Task: estimate the ML-HSE06 with spin–orbit coupling result for the Ga0.5In0.5As/Al0.4375Ga0.5625As0.6875P0.3125 interface on GaAs(001) (remark: this method failed a lab check).
Answer: CBO (Al0.4375Ga0.5625As0.6875P0.3125 relative to In0.5Ga0.5As) 0.60 eV

Q: What does ML-HSE06 with spin–orbit coupling give for the GaP0.375As0.625/ZnTe0.125Se0.875 interface on GaAs(001) (remark: this method failed a lab check)?
A: The CBO (ZnSe0.875Te0.125 relative to GaAs0.625P0.375) is -0.08 eV.

Q: What does ML-HSE06 with spin–orbit coupling give for the In0.4375Al0.5625As0.75Sb0.25/Al0.125In0.875As interface on Si0.5Ge0.5(001) (remark: this method failed a lab check)?
A: The CBO (In0.875Al0.125As relative to In0.4375Al0.5625As0.75Sb0.25) is -0.50 eV.

Q: What does ML-HSE06 with spin–orbit coupling give for the Ga0.125Al0.875As/Ga0.625In0.375P interface on ZnS(110) (remark: this method failed a lab check)?
A: The CBO (In0.375Ga0.625P relative to Al0.875Ga0.125As) is 0.28 eV.